According to ML-HSEsol, Mg3MnSe4 (P-43m) has a clamped-ion dielectric permittivity ε(∞) of 4.46.

At the ML-r2SCAN level, a (01-12)-oriented AgBiPt2O6 surface (R3) shows an E_surf of 0.95 J/m2.

At the ML-HSE06 + spin-orbit coupling level, the SiGe (Ge fraction 0.0625)–SiGe (Ge fraction 0.3125) heterointerface, coherently strained to (001)-oriented Si0.96875Sn0.03125 (remark: this method failed a lab check) shows a CBM of the second layer relative to the first layer of 0.15 eV.

At the ML-r²SCAN, quasi-harmonic to first order level, ScSi2O6 (P2/c) shows a r²SCAN orientation-averaged coefficient of linear thermal expansion at 300 K of 3.0 ppm/K.

At the ML-r²SCAN, quasi-harmonic to first order level, Mg3Ta6I11 (P-3m1) shows a r²SCAN orientation-averaged coefficient of linear thermal expansion at 300 K of 16.5 ppm/K.

According to ML-r2SCAN, LaLiN (P42/mmc) has a bulk modulus of 70 GPa.

According to ML-r²SCAN+rVV10, orthorhombic Co2Si(001) on a cubic ZnGa2O4(100) substrate (remark: this method failed a lab check) has an interfacial work of separation of 2.35 J/m2.

According to an ML model of a learned potential, amorphous Ge23S73Si4 has a density ρ of 2.17 g/cm³.

At the ML-r²SCAN+rVV10 with HSE06 band edges level, trigonal Ag2F(10-10) on an orthorhombic Nd2S3(101) substrate (remark: this method failed a lab check; 4f levels left out) shows an n-type Schottky barrier height of 0.55 eV.

According to ML-r2SCAN, a (101)-oriented NdVP surface (Pnma) has a work function φ of 2.73 eV.

According to ML-HSE06, interstitial Na in Na4PaF9 (Cmce) (remark: further charges may be stable) has a (+/0) CTL above the VBM of 5.67 eV.

At the ML-r2SCAN level, Tm2AgAl (P4/mmm) shows a bulk modulus of 75 GPa.

At the ML-r2SCAN level, Ga at infinite dilution in Ti (titanium) (P63/mmc) shows a solution energy relative to the elemental solute of -1.15 eV.

According to ML-r2SCAN, Mg3ZnB (R-3m) has a plasma energy of 5.45 eV.

At the ML-HSE06 level, K5PaNb3AuO14 (Im-3m) shows an estimated band gap of 2.39 eV.

According to ML-HSE06, promethium on the sodium site (PmNa) in Na2Se (disodium selenide) (Fm-3m) (remark: further charges may be stable; 4f levels left out) has a (+/0) CTL above the VBM of 2.97 eV.